# Properties predicted by machine learning for real and hypothetical materials

* Ba2TiS4 [Pnma], aluminum dopant on a titanium site (Al_Ti): ML-r2SCAN+rVV10 with HSE06 band edges (remark: further charges may be stable) donor level (0/+) above Ev 0.5 eV
* Mg3SeS2 [Cc], Nd on Mg's site: ML-HSE06 hybrid DFT (remark: further charges may be stable; 4f levels left out) donor level (0/+) above Ev 3.5 eV